Calculated results with some random noise added

* cubic carbon (Fd-3m), substitutional germanium complexed with substitutional arsenic (Ge_C–As_C): approximate hybrid DFT (HSE06) binding energy (As_C (q = +1) + Ge_C (q = 0) → (As_C-Ge_C) (q = +1), positive = bound) -2.27 eV
* monoclinic HfO2 (P21/c), Ba on Hf's site next to Mg on Hf's site: approximate hybrid DFT (HSE06) (remark: the host may rearrange around Ba_Hf–Mg_Hf(0); the host may rearrange around Ba_Hf(0)) binding energy (neutral pair from neutral constituents, positive = bound) 1.68 eV
* monoclinic zirconium(IV) oxide, gallium-for-zirconium substitution complexed with a gallium-for-zirconium substitution (Ga_Zr–Ga_Zr): approximate hybrid DFT (HSE06) binding energy (Fermi energy at the conduction band edge, positive = bound) -0.28 eV
* monoclinic hafnium zirconate (Pc), interstitial hydrogen complexed with an oxygen vacancy (H_i–V_O), an ordered alloy: approximate hybrid DFT (HSE06) (remark: the atom fills the vacancy) binding energy (V_O (q = 0) + H_i (q = +1) → (V_O-H_i) (q = +1), positive = bound) 2.21 eV
* wurtzite aluminium nitride, titanium-for-aluminum substitution complexed with a gallium-for-aluminum substitution (Ti_Al–Ga_Al): approximate hybrid DFT (HSE06) binding energy (Ga_Al (q = 0) + Ti_Al (q = 0) → (Ga_Al-Ti_Al) (q = 0), positive = bound) 0.16 eV